Values estimated by a neural network for real and hypothetical materials.

ML-r²SCAN run on Pd₅ScMg₄ [Amm2, #38] finished: elastic constant (C11) = 135 GPa